# Predictions of a model fitted to DFT for real and hypothetical materials (not calculations)

## Te-Ge-Se glass (41 at.% Ge and 4 at.% Se, balance Te)
ML-DFT-r2SCAN results
remark: a learned potential made the glass
ε(0): 28.7

## hexagonal Ca3TiRu8N8 in P63/mmc, hexagonal
ML-r²SCAN, quasi-harmonic to first order results
mean linear thermal expansion coefficient at 300 K from r2SCAN: 7.8 10⁻⁶/K

## La5SbS4 in Immm, (100) surface
ML-DFT-r2SCAN results
surface energy per unit area: 0.60 J m-2

## orthorhombic NiRuGa in Cmcm, orthorhombic, (001) surface plane
ML-DFT-r2SCAN results
work function φ: 4.68 eV

## Pm-3m Ca3BiN(100) on Pm-3m Ca3SnO(100)
ML-r²SCAN+rVV10 results
remark: this method failed a lab check
ideal work of separation (W_sep): 1.61 J m-2

## cubic MnCu7 in Im-3m, cubic
ML-DFT-r2SCAN results
heat of formation: 0.02 eV/atom

## In0.125Ga0.875As/Al0.25Ga0.75As on GaAs(001)
ML-HSE06+SOC results
remark: this method failed a lab check
electron barrier from the first layer into the second layer: 0.33 eV

## a-HfO2 with a Mo3Ir overlayer
ML-DFT-r2SCAN results
remark: a learned potential made the glass; this method failed a lab check
effective work function (EWF): 3.98 eV

## monoclinic HgBe3S4 in C2, monoclinic
ML-HSEsol results
high-frequency dielectric constant: 5.61

## tetragonal YAlZnNi2 in P4/nmm, tetragonal
ML-DFT-r2SCAN results
Drude plasma frequency: 4.94 eV

## cubic Cu in Fm-3m, cubic, Ga in dilute solid solution
ML-DFT-r2SCAN results
solution energy relative to the elemental solute: -0.45 eV

## monoclinic AlSn4S6 in Cc, monoclinic
ML-r²SCAN+rVV10 results
shear modulus G: 11.9 GPa

## 1L-GaSe supported on VS2
ML-r²SCAN+rVV10 results
ideal work of separation (unrelaxed): 0.27 J m-2

## hexagonal Nb2CuGa3 in P63/mmc, hexagonal
ML-DFT-r2SCAN results
incompressibility: 170 GPa

## interface between Zr and O-terminated diamond(111)
ML-r²SCAN with HSE06 band edges results
remark: this method failed a lab check
electron injection barrier: 3.89 eV

## RuZnSn4 in I4/mcm
ML-DFT-r2SCAN results
Drude plasma frequency: 2.64 eV

## interface between Co2Si and GaN(0001)
ML-DFT-r2SCAN results
areal energy density of the interface: 2.23 J m-2

## monoclinic C18H32CdN6O8 in C2, monoclinic, Cl-on-O substitution
ML-DFT-HSE06 results
remark: further charges may be stable
charge-state transition level (0/+1) referenced to the VBM: 3.22 eV

## rhombohedral SrSnTe2 in R-3m, rhombohedral
ML-r²SCAN+rVV10 results
hole effective mass: 0.44 m_e

## SiSrON glass (30.4 at.% Si, 5.4 at.% Sr, 60.4 at.% O and 3.9 at.% N)
ML-DFT-r2SCAN results
remark: a learned potential made the glass
ε(0): 5.67

## Pd(001) on HfO2(111) (baddeleyite structure)
ML-r²SCAN+rVV10 with HSE06 band edges results
electron injection barrier: 2.40 eV

## cubic Zn7Al in Fm-3m, cubic
ML-DFT-r2SCAN results
heat of formation: 0.05 eV/atom

## Mg8Ni3Mn2O13 in P1
ML-r²SCAN+U results
shear modulus G: 112 GPa

## a-N0.6Sc0.4O1.5/4H-SiC
ML-r²SCAN with hybrid band edges results
remark: a learned potential made the glass; this method failed a lab check
conduction band discontinuity (insulator relative to the semiconductor): 0.76 eV

## titanium potassium sodium oxide glass (K/(Ti+K+Na) = 0.23, Na/(Ti+K+Na) = 0.14)
ML-r²SCAN with HSE06's shift results
remark: a learned potential made the glass; this method failed a lab check
predicted E_g (Tauc): 4.31 eV

## a-Al2O3 with a Ta3Ba overlayer
ML-DFT-r2SCAN results
remark: a learned potential made the glass; this method failed a lab check
effective work function (EWF): 3.27 eV

## tetragonal MgHfN2 in I41/amd, tetragonal, Nb-on-Hf substitution
ML-DD-RSH-CAM results
remark: further charges may be stable
charge-state transition level (0/+1) referenced to the VBM: 1.80 eV

## Ni4PdMn in P4/mmm, (201) surface
ML-DFT-r2SCAN results
work function φ: 4.72 eV

## RuTeSe in Fdd2
ML-DFT-HSE06 results
high-frequency dielectric constant: 15.2

## tetragonal V5NiSi2 in P-4m2, tetragonal
ML-DFT-r2SCAN results
ρ(300 K): 112 μΩ cm

## rhombohedral Al2O3(0001) on a tetragonal Zr3GeO8(001) substrate
ML-r²SCAN+rVV10 results
remark: this method failed a lab check
ideal work of separation (W_sep): 1.62 J m-2

## interface between Al3Sc(111) and CuAl2-structured Ni2B(112)
ML-r²SCAN+rVV10 results
remark: this method failed a lab check
separation work: 3.67 J m-2